Estimates, from a fitted model

Panel (b): TmBiSSeO8, room-temperature ML-estimated linear thermal expansion coefficient 16.7 10⁻⁶/K. Panel (b): CeInO3, room-temperature ML-estimated enthalpy of formation from the elements -2.92 eV/atom. Panel (b): AuH3NCl3, room-temperature ML-estimated enthalpy of formation from the elements -0.51 eV/atom. Panel (b): Re3S4Cl, room-temperature ML-estimated thermal conductivity κ 3.8 W/(m K). Panel (b): FeReRuRh, room-temperature ML-estimated incompressibility 269 gigapascals. Panel (b): Rb6Li5Ga11Se22, room-temperature ML-estimated forbidden gap 3.61 eV. Panel (b): SiNi2As4O14, room-temperature ML-estimated forbidden gap 3.64 eV. Panel (b): Rb0.04FeAg0.96C2O6, room-temperature ML-estimated forbidden gap 2.17 eV.